crystal; space group; method; ε_2^inter(2 eV)
tetragonal Mg1 Pd2 Pt2 Sc4 Zr1; P4/mmm; ML-r2SCAN; 11.0
orthorhombic Al4 Er1 Fe1; Cmcm; ML-r2SCAN; 23.9
tetragonal Co2 Hf2 Y1; I4/mmm; ML-r2SCAN; 21.4
orthorhombic Al2 Pd5 Ti1; Pbam; ML-r2SCAN; 20.5
cubic Ca3 Pd1 Sr1; Pm-3m; ML-r2SCAN; 6.31
orthorhombic Co5 Zr6; Cmmm; ML-r2SCAN; 24.7
ZrAuZn2; Cmcm; ML-r2SCAN; 22.2
monoclinic Ga6 Pd3 Rh1 Sr6; Pm; ML-r2SCAN; 12.8
tetragonal Mg4 Sc5 Zr1; P4/mmm; ML-r2SCAN; 15.7
tetragonal Ga5 La1 Mo2; I4/mmm; ML-r2SCAN; 24.2
orthorhombic Ac1 O2 P1 Ti1; Cmcm; ML-r2SCAN; 4.82
hexagonal Ga1 P2 Pb2 Rh1 Zr4; P-6m2; ML-r2SCAN; 19.7